| Crystal | Symmetry | Functional | Interband imaginary permittivity ε″ at 1.25 eV |
|---|---|---|---|
| Sc5Lu35C8S32 | I-4 | ML-DFT (r2SCAN) | 10 |